Output of a DFT surrogate for possibly hypothetical materials (not first-principles results).

With ML-DFT (r2SCAN), we obtain for Al₂Zn₃Au (space group Cmcm) an interband ε2 at 0.75 eV of 61.
With ML-DFT (r2SCAN), we obtain for Pt₂Pd₁₃ZnAl₂Ca₂ (space group P4/mmm) an interband ε2 at 0.75 eV of 50.9.
Calculations on RhPdSrSi₂ (space group I4̄m2) with ML-DFT (r2SCAN) yield an interband ε2 at 0.75 eV of 37.5.
With ML-DFT (r2SCAN), we obtain for IrMo₂Nb₃ (space group Cmmm) an interband ε2 at 0.75 eV of 60.
With ML-DFT (r2SCAN), we obtain for Ni₅B₃ (space group Pnma) an interband ε2 at 0.75 eV of 59.
With ML-DFT (r2SCAN), we obtain for Ga₂InCa₃ (space group P4/mmm) an interband ε2 at 0.75 eV of 11.9.
Calculations on Zn₃Ag₈La₃ (space group C2/m) with ML-DFT (r2SCAN) yield an interband ε2 at 0.75 eV of 63.
Calculations on SnMg₇ (space group Pnma) with ML-DFT (r2SCAN) yield an interband ε2 at 0.75 eV of 95.